We used a machine-learned model to estimate what the named method would give for every value below; these are not calculations or measurements. Some random noise has been added.

Checked the estimated HSE06 defect binding energy (pair and separate parts all uncharged, positive means bound) for the 1NN complex of interstitial Cu with a substitutional Li atom in silicon and got 3.1 eV.
The estimated HSE06 number for the neutral-pair binding energy of Mn substituting for Ge immediately neighbouring the S_i defect in SiGe, ordered as zinc blende (the real alloy is random) is 1.23 eV.
In estimated r2SCAN+rVV10, the interfacial work of separation (both surfaces relaxed, impurity retained by the one that binds it more strongly) associated with a layer of Ag(111) on a substrate of B-ended aluminium diboride-type TaB2(0001) with Ti at 1/4 monolayer coverage sandwiched between them (remark: this method has passed no lab check, and failed one on pairs that react) is 2.83 J/m².
What does estimated HSE06 give for the sequential binding energy (energy with which the preformed neutral cluster holds one further neutral interstitial) of Si containing the Fe_i defect attached to a vacant site bordered by two Sb in substitutional positions? 2.90 eV.
The interface segregation energy (lowest-energy interface site minus semiconductor bulk site) obtained with estimated r2SCAN for substitutional Sn on the Ge site sitting between the PdIn film and the Ge(001) surface (remark: an idealized interface) is -0.5 eV.
Within the estimated HSE06 approximation, the pair binding strength (energy by which the neutral pair lies below its separate neutral constituents) for the Zr_Si substitutional defect next to Pt at a site normally held by Ge in SiGe, ordered as zinc blende (the real alloy is random) takes the value 1.3 eV.
For the Cd(0001)/RhSi(001) (FeSi structure) interface after the addition of 0.87 ML of S (remark: not checked against measurements), estimated r2SCAN gives the film-substrate work of separation (including relaxation, with the impurity remaining on the surface where it is more stable) as about 0.24 J/m².
The binding energy (energy released when two neutral defects form a neutral pair) obtained with estimated HSE06 for Mn on the Al sublattice as a nearest neighbour of Si at a site normally held by As in AlAs is 0.9 eV.
Within the estimated r2SCAN approximation, the best-site segregation energy for substitutional P at the interface of Si(001) with an overlayer of amorphous Ho2Si2O7 (remark: an idealized interface; a learned potential made the glass) takes the value about -1.1 eV.
With estimated r2SCAN, the segregation energy per atom (most stable interface position minus a position inside the semiconductor) for Mg occupying one Si site at the interface of amorphous Hf0.7Ga0.3O1.85 on SiGe3(001) (remark: an idealized interface; a learned potential made the glass) is -0.42 eV.
Estimated segregation energy (negative when the best interface site is more stable than a site inside the semiconductor) for the Te-on-Ge substitution placed at the TiSi-on-Ge(110) interface (remark: an idealized interface) (estimated r2SCAN): -2.5 eV.
Entry for an interstitial Li atom and one O atom in place of a host C atom on neighbouring sites in SiC (P63mc): estimated HSE06 pair binding energy (energy of the isolated neutral defects minus that of the neutral pair) = 0.67 eV.
The binding energy (cost of moving the two defects far apart, all species neutral) obtained with estimated HSE06 for a single Ta interstitial and Mo substituting for Zn side by side in ZnS (F-43m) is 2.75 eV.
The estimated HSE06 functional places the defect-pair binding energy for the Co_Ge substitutional defect in the first coordination shell of Cd substituting for Ge in SiGe (F-43m) (remark: all defects neutral) at 0.78 eV.
Estimated HSE06 binding energy for an interstitial Mn atom and Fe occupying one Ge site on neighbouring sites in SiGe (remark: all defects neutral): about 1.6 eV.
The estimated r2SCAN prediction for the segregation energy of substitutional P at the interface between ScIr and Si(111) (remark: an idealized interface) is about -0.8 eV.
For the As-on-N substitution and H occupying one N site in adjacent positions in the GaN lattice, the complex binding energy (sum of the two neutral formation energies minus that of the neutral pair) at the estimated HSE06 level of theory is 0.4 eV.
Within estimated HSE06, the association energy (energy released on pairing, with all species neutral) for one Sc atom in an interstitial position and the Mn_La substitutional defect on neighbouring sites in La2O3 comes to 2.9 eV.
